InGa3As4 (space group P-43m), In vacancy, in the growth that favours it most by ML-r2SCAN with HSE06 band edges (remark: further charges may be stable) -> E_form (EF at midgap) 2.69 eV
Sc6SiTe2 (space group Pnma), Si/Sc site exchange, charge: 0 by ML-r²SCAN -> defect formation energy E_form of a closely spaced antisite pair 3.35 eV
MnNb3(PO4)4 (space group Pm) by ML-r2SCAN+U -> bulk elastic modulus 56 GPa
YPdNi2Sm4 (space group Amm2) by ML-r²SCAN -> bulk elastic modulus 63 GPa